Read every value below as a machine-learned estimate of what the stated method would give, not as a calculation or measurement. Some random noise has been added.

Our surrogate r2SCAN estimate of the solute segregation energy (energy with the dopant at its preferred interface site less that with it in the semiconductor) for an extra O atom between lattice sites located at the Ge(111)/Nb boundary (remark: an idealized interface) is about -1.61 eV.
If surrogate r2SCAN is used for the Al-on-Si substitution at the Ti3Ga/Si(111) interface (remark: an idealized interface), the resulting segregation energy (minimum dopant energy over interface sites minus its energy within the semiconductor) is about -1.4 eV.
For the interfacial dopant segregation energy for the V3Ge/SiGe(001) interface with a single Cu interstitial (remark: an idealized interface), the surrogate r2SCAN value is about -2.4 eV.
The interfacial segregation energy that surrogate r2SCAN assigns to a single Sn atom replacing Si located at the Si(001)/amorphous SnO2 boundary (remark: an idealized interface; a learned potential made the glass) is -0.57 eV.
With exchange and correlation described by surrogate r2SCAN, the best-site segregation energy (interface minus semiconductor interior) for a substitutional Sn atom at the buried interface of NbNi3 (relaxed from COD 1522733)-covered Si(111) (remark: an idealized interface) is 0.0 eV.
According to surrogate r2SCAN, the interfacial dopant segregation energy for Au2Ga on Si(110) with an extra Mn atom between lattice sites at the interface (remark: an idealized interface) equals about -1.1 eV.
For the segregation energy (final minus initial energy as the dopant leaves the semiconductor interior for the best interface site) for Al substituting for Si at an interface site in the ErS (relaxed from COD 1527342)/Si(111) stack (remark: an idealized interface), the surrogate r2SCAN value is -0.6 eV.
Surrogate r2SCAN segregation energy for Al on the Si sublattice at the interface of SiGe(001) with an overlayer of TaSn2 (remark: an idealized interface): -0.8 eV.
Turning to the Ag interstitial located at the Si(111)/Lu boundary (remark: an idealized interface), the surrogate r2SCAN dopant segregation energy (positive if the dopant prefers the semiconductor interior to every interface site) amounts to -2.8 eV.
Going by surrogate r2SCAN, the best-site segregation energy (interface minus semiconductor interior) for the Sn (white tin)/Si(110) heterointerface hosting an interstitial N atom (remark: an idealized interface) should be -1.2 eV.
Property: segregation energy (best interface site versus semiconductor bulk, negative values favour pile-up); system: Sb substituting for Si sitting between the Au2Ga film and the Si(110) surface (remark: an idealized interface); surrogate r2SCAN value: about -1.1 eV.
Entry for a single W interstitial at the interface of SiGe(001) with an overlayer of RhSi (remark: an idealized interface): surrogate r2SCAN interfacial segregation energy (energy at the preferred interface site, taking the semiconductor interior as zero) = -2.3 eV.
For Li at an interstitial site at the interface of Si(110) with an overlayer of Hf2Ga3 (remark: an idealized interface), surrogate r2SCAN gives the segregation energy as about -0.9 eV.
